Machine-learning estimates, not calculations

P63/mmc lithium phosphide (0001) covered by I4/mcm diiron boride (001) by estimated r²SCAN+rVV10 (remark: this method failed a lab check: work of separation) => work of separation 1.7 J/m²
I4/mmm lanthanum oxytelluride (101) covered by P63/mmc terbium(10-10) by estimated r²SCAN+rVV10 (remark: this method failed a lab check: work of separation) => work of separation 1.18 J/m²
Pm-3m AuZn(100) covered by Ibam V6Si5(010) by estimated r²SCAN+rVV10 => work of separation 3.06 J/m²
Pm-3n V3Si(100) on Fm-3m Pt(111) by estimated r²SCAN+rVV10 => work of separation 5.38 J/m²
F-43m beryllium telluride (111)A covered by P63/mcm Hf5Si3(0001) by estimated r²SCAN+rVV10 (remark: this method failed a lab check: work of separation) => work of separation 2.74 J/m²
P-31m cadmium metaarsenate (10-12) covered by Pn-3m silver oxide (100) by estimated r²SCAN+rVV10 => work of separation 1.65 J/m²
I4/mmm Y2BiO2(103) covered by P-6m2 tungsten carbide (10-11) by estimated r²SCAN+rVV10 => work of separation 2.13 J/m²
P63mc indium nitride (11-20) covered by Fm-3m zirconia(111) by estimated r²SCAN+rVV10 => work of separation 1.14 J/m²
Pm-3m SrMg(111) covered by Fm-3m palladium(111) by estimated r²SCAN+rVV10 => work of separation 3.32 J/m²
I-4m2 KGa3(112) covered by P21/c Co2Al9(001) by estimated r²SCAN+rVV10 (remark: this method failed a lab check: work of separation) => work of separation 1.81 J/m²
Y-terminated yttrium diboride (0001) covered by strontium(001) by estimated r²SCAN+rVV10 (remark: this method has passed no lab check, and failed one on pairs that react) => work of separation 1.02 J/m²
P-3m1 BaMg2Bi2(0001) covered by Pm-3m trinickel silicide (111) by estimated r²SCAN+rVV10 (remark: this method failed a lab check: work of separation) => work of separation 1.97 J/m²